Hg8Mg7O16Ti(20-1) surface in #12 by ML-r²SCAN → VBM depth below vacuum 4.87 eV
largely disordered Zr3Ru on amorphous Al2O3 with 7 O/nm² between them by ML-r²SCAN (remark: a learned potential made the glass) → rigid work of separation 2.94 J/m²